Predictions of a model fitted to DFT (not calculations).

We ran ML-DFT (r2SCAN) on the point defect V_Ge[0] in Mn6Ge5Cd [No. 8] (μ_Ge at the Ge-rich limit) and found that its E_form is 1.25 eV.
We ran ML-DFT (r2SCAN) on Mo2Ru3Al [No. 65] and found that its ωp is 4.71 eV.
When Na4CaGeI2Cl6 [No. 78] is calculated with ML-r2SCAN+rVV10, the bulk modulus B0 is 24.6 GPa.
When the monolayer titanium trisulfide/AuIn2(111) interface is calculated with ML-r2SCAN+rVV10, the ideal work of separation (unrelaxed) is 0.55 J/m2.
When Ba2Mn2FeWO9 [Pbca] is calculated with ML-r2SCAN+U, the hole mass is 6.9 mₑ.
We ran ML-HSE06 with spin–orbit coupling on the gallium arsenide/In0.375Al0.625P interface (substrate: Al0.125Ga0.875P(001)) (remark: this method failed a lab check) and found that its band offset VBM(GaAs) − VBM(In0.375Al0.625P) is 0.91 eV.
When MgAu11 [No. 11] is calculated with ML-DFT (r2SCAN), the ωp is 7.00 eV.
When Al3Sc(111) on MoO2(−101) (tugarinovite structure) is calculated with ML-r2SCAN+rVV10 (remark: this method failed a lab check), the W_sep is 2.26 J/m2.
When GaCo7H24 [Cmmm] is calculated with ML-r2SCAN+rVV10, the bulk modulus B0 is 82 GPa.
When GdHg2MoW7 [No. 160] is calculated with ML-DFT (r2SCAN), the shear modulus G is 71 GPa.
We ran ML-DFT (r2SCAN) on the (100) face of Ba3Nb5O15 [No. 127] and found that its surface energy is 1.02 J/m2.
We ran ML-DFT (r2SCAN) on the (10-10) face of LaRhSb [No. 194] and found that its electron work function is 3.85 eV.
We ran ML-r2SCAN+rVV10 with HSE06 band edges on cubic boron nitride (110) contacted by protactinium nitride (110) (remark: this method failed a lab check) and found that its electron injection barrier is 2.74 eV.
When W vacancy diffusion in tungsten semicarbide [No. 60] (path: the easiest) is calculated with ML-r2SCAN on a learned potential's paths, the diffusion barrier is 2.78 eV.
We ran ML-r2SCAN+rVV10 on amorphous Zn37Al29W18Zr16 oxide (remark: a learned potential made the glass) and found that its Young modulus is 92 GPa.
We ran ML-r2SCAN+rVV10 with HSE06 band edges on the tin dioxide (100)/PrCuS2(001) heterojunction (remark: 4f levels left out) and found that its band offset VBM(SnO2) − VBM(PrCuS2) is -2.67 eV.
We ran an ML model of the study of adsorption in HSE06+D4 (starting from r2SCAN's structures) on the (110) surface of LiBiO4 [Cmcm] and found that its HSE06-D4 adsorption energy of H2O is -0.80 eV.
We ran ML-r2SCAN+rVV10 on BeGeAs2 [No. 144] and found that its bulk modulus B0 is 79 GPa.
When Ba2Pd3NbSn4 [No. 115] is calculated with ML-DFT (r2SCAN), the estimated band gap Eg is 0.00 eV.
We ran ML-r2SCAN+rVV10 with HSE06 band edges on the zinc(0001)–yttrium fluoride (010) interface and found that its electron injection barrier is 3.57 eV.
When Cs2RbSc9Hf6N18 [P-31m] is calculated with ML-DFT (r2SCAN), the r2SCAN electronic dielectric constant is 7.76.
When two-layer ThTe2Br2 is calculated with ML-r2SCAN+rVV10 (remark: this method failed a lab check), the work of separation W_sep is 0.229 J/m2.
We ran ML-DFT (r2SCAN) on the (2-1-14) face of CsIr3O6 [No. 162] and found that its electron work function is 4.31 eV.
When the Al0.5625Ga0.4375N/Mg0.0625Zn0.9375O interface (substrate: ZnO(10−10)) is calculated with ML-HSE06 with spin–orbit coupling (remark: this method failed a lab check), the band offset VBM(Al0.5625Ga0.4375N) − VBM(Mg0.0625Zn0.9375O) is -0.24 eV.
When LaHfSbO6 [P21/m] (temperature: 300) is calculated with ML-DFT (r2SCAN), the isotopically pure average lattice thermal conductivity at room temperature (r2SCAN, BTE) is 4.8 W m⁻¹ K⁻¹.
When the (31-2) surface of Sc4TaC5 [C2/m] is calculated with ML-DFT (r2SCAN), the electron work function is 4.19 eV.
We ran ML-DFT (r2SCAN) on the (110) face of Nd2MoO6 [No. 121] (from the bulk band edges) (remark: 4f levels left out) and found that its ionization potential (IP) is 6.98 eV.
When RbGaH3 [No. 2] is calculated with ML-hybrid DFT (HSE06), the estimated band gap Eg is 4.34 eV.
We ran ML-r2SCAN+rVV10 with HSE06 band edges on the point defect Pd_Se in AgMg2AlSe4 [No. 121] (under the most favorable growth conditions for the defect) (remark: further charges may be stable) and found that its defect formation energy with EF halfway between the VBM and CBM is 2.97 eV.
When CdS0.1875Se0.8125/InP0.875Sb0.125 on GaSb(001) is calculated with ML-HSE06 with spin–orbit coupling (remark: this method failed a lab check), the band offset CBM(InP0.875Sb0.125) − CBM(CdS0.1875Se0.8125) is 0.06 eV.
We ran an ML model of the study of a defect (r2SCAN, against HSE06's band edges) on the point defect N_F in PdF2-type magnesium fluoride (remark: further charges may be stable) and found that its defect formation energy at mid-gap under the most favorable growth conditions is 4.04 eV.
We ran ML-RPBE on the (100) face of Sr2CoOsO6 [No. 12] and found that its DFT-RPBE adsorption energy E_ads of H is -0.73 eV.